Estimates, from a fitted model

# ML-estimated bulk modulus [GPa]; ML-estimated melting temperature [K]; ML-estimated volume per atom [Å³]; ML-estimated modulus of elasticity [gigapascals]; ML-estimated heat of formation [eV/atom]
FeBe2H6: 82, 939, 6.0, 152, -0.11
EuTmO3: 150, 2483, 14.0, 186, -3.76
CaLa2SrO5: 104, 2236, 16.0, 140, -3.49
Nd2Cd3S6: 63, 1432, 23, 67, -1.48
Ni0.4V0.6I2: 18.9, 833, 32, 25.5, -0.56
Si2Ni5Ru: 213, 1552, 11.3, 223, -0.44
HfFeMo: 180, 1975, 15.9, 197, -0.20
GaGeSe3: 40.4, 979, 24, 48.1, -0.54
TbMnAsO0.92F0.08 (P4/nmm): 79, 1778, 17.5, 103, -2.08
Co0.94Cr0.06Sb: 130, 1396, 17.0, 180, -0.18
CdC2N1.84O0.16: 19.2, 548, 19.2, 19.8, 0.23
V3N: 232, 2074, 11.3, 288, -0.73
YNi3Si: 135, 1610, 14.2, 179, -0.65
Ge4La2NiSi2: 91, 1399, 19.7, 130, -0.65
FeNa2PO4F: 73, 1162, 11.8, 87, -2.45
ReSrRbH10: 20.2, 698, 12.0, 30.5, -0.28